According to ML-r²SCAN and HSE06, MgZnPtO4 in Imma has a frequency of the highest polar LO mode of 702 1/cm.

At the ML-r²SCAN level, KRb2ZnH5 in I4/mcm shows a m_n* parallel to the (001) plane of 0.87 m_0.